Surrogate-model predictions

[estimated HSE06] monoclinic HfO2 (space group P21/c), Li on Hf's site next to Lu on Hf's site: association energy (positive means attraction) for (Li_Hf–Lu_Hf)^-1 from Li_Hf^0 + Lu_Hf^-1 = 0.51 eV